Estimates for ideal, clean interfaces

According to ML-r²SCAN+rVV10, the Al(111)/WC-terminated W2C(110) interface (remark: this method has passed no lab check, and failed one on pairs that react) has a separation work of 3.42 J m⁻².
According to ML-r²SCAN+rVV10, I4/mmm Y2BiO2(103) on I4/mmm ZrAl3(101) has an ideal work of separation (W_sep) of 1.97 J m⁻².
According to ML-r²SCAN+rVV10, anti-ThCr2Si2-type Gd2BiO2(101)/cubic YbHg(111) has an ideal work of separation (W_sep) of 1.34 J m⁻².
According to ML-r²SCAN+rVV10, rhombohedral Y6WO12(11-20)/monoclinic NdSe2(100) has an ideal work of separation (W_sep) of 0.93 J m⁻².
According to ML-r²SCAN+rVV10, C2/m TiO(20-1) on Fm-3m ZrC(100) has an ideal work of separation (W_sep) of 2.19 J m⁻².
According to ML-r²SCAN+rVV10, hexagonal Pd2Ge(11-21)/hexagonal V2AlC(0001) has an ideal work of separation (W_sep) of 4.3 J m⁻².
According to ML-r²SCAN+rVV10, hexagonal AlB2(0001)/tetragonal MgH2(110) (remark: this method failed a lab check: work of separation) has an ideal work of separation (W_sep) of 1.02 J m⁻².
According to ML-r²SCAN+rVV10, hexagonal Ru(10-11)/trigonal CaCd2P2(0001) (remark: this method failed a lab check: work of separation) has an ideal work of separation (W_sep) of 2.58 J m⁻².